Predictions of a model fitted to DFT for real and hypothetical materials (not calculations).

Calculations on La2MnPt4Ga3 (space group P-4m2) with ML-r²SCAN yield a cohesive energy with spin-orbit coupling of 5.01 eV/atom.

Calculations on SrCa2YAs4 (space group P2/m) with ML-r2SCAN+rVV10 yield a cohesive energy with spin-orbit coupling of 4.19 eV/atom.

With ML-r²SCAN, we obtain for GeAu3Al (space group P21/m) a cohesive energy with spin-orbit coupling of 3.73 eV/atom.

Calculations on MnNb2Mo (space group F-43m) with ML-r²SCAN yield a cohesive energy with spin-orbit coupling of 5.39 eV/atom.

Calculations on TiCoSe4 (space group Cm) with ML-r2SCAN+rVV10 yield a cohesive energy with spin-orbit coupling of 4.09 eV/atom.

With ML-r2SCAN+rVV10, we obtain for CsAg2TaSe4 (space group Ama2) a cohesive energy with spin-orbit coupling of 3.96 eV/atom.

With ML-r2SCAN+rVV10, we obtain for SrSn5F12 (space group I41/acd) a cohesive energy with spin-orbit coupling of 4.28 eV/atom.

With ML-r2SCAN+rVV10, we obtain for AsCSe2 (space group P1) a cohesive energy with spin-orbit coupling of 3.86 eV/atom.

With ML-r2SCAN+rVV10, we obtain for GeBi6Te (space group R-3m) a cohesive energy with spin-orbit coupling of 2.25 eV/atom.

With ML-r²SCAN, we obtain for Na2OsCdH6 (space group P-3m1) a cohesive energy with spin-orbit coupling of 2.69 eV/atom.

With ML-r2SCAN+rVV10, we obtain for C20H13Br (space group R-3) a cohesive energy with spin-orbit coupling of 5.32 eV/atom.

Calculations on Ni5Pt (space group P-62m) with ML-r²SCAN yield a cohesive energy with spin-orbit coupling of 4.67 eV/atom.

Calculations on Ca4CuRe2O12 (space group C2/m) with ML-r²SCAN yield a cohesive energy with spin-orbit coupling of 5.61 eV/atom.

Calculations on MgBe7Cd15O23 (space group P-1) with ML-r²SCAN yield a cohesive energy with spin-orbit coupling of 4.11 eV/atom.

With ML-r²SCAN, we obtain for ZrPd7As2 (space group I4/mmm) a cohesive energy with spin-orbit coupling of 4.58 eV/atom.

Calculations on Au3InSb (space group Cmcm) with ML-r²SCAN yield a cohesive energy with spin-orbit coupling of 3.25 eV/atom.

With ML-r²SCAN, we obtain for La2CoRh3Sb4 (space group P-4m2) a cohesive energy with spin-orbit coupling of 4.65 eV/atom.

Calculations on Hf11ZnSi12Se3S4 (space group Cm) with ML-r²SCAN yield a cohesive energy with spin-orbit coupling of 5.59 eV/atom.

With ML-r2SCAN+rVV10, we obtain for Al2HgBi2 (space group Cmc21) a cohesive energy with spin-orbit coupling of 2.32 eV/atom.

Calculations on Ir2CrGa (space group I4/mmm) with ML-r²SCAN yield a cohesive energy with spin-orbit coupling of 5.16 eV/atom.

Calculations on Sc2MgPd9 (space group Cmmm) with ML-r²SCAN yield a cohesive energy with spin-orbit coupling of 4.63 eV/atom.

With ML-r²SCAN, we obtain for Li2NbBi4Os2N9 (space group P31m) a cohesive energy with spin-orbit coupling of 4.26 eV/atom.

Calculations on Al4Sn3 (space group I4/mmm) with ML-r²SCAN yield a cohesive energy with spin-orbit coupling of 3.09 eV/atom.

Calculations on Ba2MnPt3Ag4 (space group Pmc21) with ML-r²SCAN yield a cohesive energy with spin-orbit coupling of 3.81 eV/atom.